# Machine-learning estimates for known or invented materials

According to ML-r2SCAN+U, with HSE06's ε∞, PoVO4 in I41md has a static dielectric constant κ of 57.8.
According to ML-r2SCAN+U, with HSE06's ε∞, Sr2NiMoO6 in I4/m has a static dielectric constant κ of 21.0.
At the ML-r2SCAN and r2SCAN+rVV10 level, Ho<sub>2</sub>Ga<sub>2</sub>Sb<sub>2</sub>Se<sub>3</sub>S<sub>2</sub> in P-1 shows a static dielectric constant κ of 14.9.
According to ML-r2SCAN+U, YMnO<sub>2</sub>(BO<sub>3</sub>) in P2<sub>1</sub>2<sub>1</sub>2<sub>1</sub> has a static dielectric constant κ of 13.4.
At the ML-r2SCAN+U and HSE06 level, monoclinic FrVF4·2H2O in C2/c, #15 shows a static dielectric constant κ of 6.30.
At the ML-r2SCANh level, Ba<sub>3</sub>HfSi<sub>9</sub>Sn<sub>2</sub>O<sub>27</sub> in Pmmm shows a static dielectric constant κ of 8.0.
According to ML-r2SCAN and r2SCAN+rVV10, Cs<sub>2</sub>Se<sub>2</sub>S in Cmc2<sub>1</sub> has a static dielectric constant κ of 6.9.
According to ML-r2SCAN and r2SCAN+rVV10, Sn<sub>3</sub>Ge<sub>2</sub>As<sub>4</sub> in C2/c has a static dielectric constant κ of 21.5.
According to ML-r2SCANh, Hf3SnO8 in P1 has a static dielectric constant κ of 18.2.
At the ML-r2SCAN meta-GGA level, Zn4GaB3P4S4 in I41/a shows a static dielectric constant κ of 9.8.
At the ML-PBEsol+U level, HgF<sub>2</sub> in P4<sub>2</sub>/mnm shows a static dielectric constant κ of 10.2.
According to ML-r2SCAN+U, with HSE06's ε∞, monoclinic KRb3Na8Fe4O12 in C2, no. 5 has a static dielectric constant κ of 10.0.
At the ML-r2SCAN meta-GGA level, BaSmCuTe<sub>3</sub> in Cmcm shows a static dielectric constant κ of 16.4.
At the ML-r2SCAN+rVV10 and PBEsol+U level, ZnMnIn<sub>4</sub>S<sub>8</sub> in Cm shows a static dielectric constant κ of 11.2.
According to ML-HSE06 hybrid DFT, LaNbO<sub>4</sub> in I4<sub>1</sub>/amd has a static dielectric constant κ of 11.4.
At the ML-r2SCAN meta-GGA level, Ga<sub>2</sub>S<sub>3</sub> in Pna2<sub>1</sub> shows a static dielectric constant κ of 8.9.
According to ML-r2SCAN meta-GGA, BaZr(AlO<sub>3</sub>)<sub>2</sub> in R-3c has a static dielectric constant κ of 13.4.
According to ML-r2SCAN meta-GGA, Rb<sub>3</sub>La<sub>2</sub>AuS<sub>4</sub> in P2<sub>1</sub>/c has a static dielectric constant κ of 12.0.
According to ML-HSEsol, LiZnGaAs<sub>2</sub> in P-4m2 has a static dielectric constant κ of 16.1.
According to ML-HSE06 hybrid DFT, SrWNF5 in Pmn21 has a static dielectric constant κ of 7.7.
At the ML-r2SCAN and HSE06 level, Gd<sub>3</sub>AlO<sub>6</sub> in Cmc2<sub>1</sub> shows a static dielectric constant κ of 14.3.
According to ML-HSE06 hybrid DFT, Mg<sub>2</sub>MoO<sub>4</sub> in Pbca has a static dielectric constant κ of 12.4.
According to ML-r2SCAN+rVV10 and HSE06, C6H6AgClN4O4 in P-1 has a static dielectric constant κ of 5.01.
At the ML-r2SCAN meta-GGA level, BaYLiSeS<sub>2</sub> in Cc shows a static dielectric constant κ of 13.9.